Crystal; Space group; Method; Remark; Result
TiAl (101)/SnO2 (110) (rutile type); -; ML-r2SCAN+rVV10; this method failed a lab check; work of separation 3.00 J/m²
Re(0001) on Al-ended Ti3AlC2(0001) (312 MAX structure); -; ML-r2SCAN+rVV10; this method failed a lab check; work of separation 4.22 J/m²
AgMo; Cc; ML-r²SCAN; -; formation energy 0.20 eV per atom
amorphous Hf50B23Ba19Zr8 oxide; -; ML-r²SCAN; a learned potential made the glass; static dielectric constant 14.3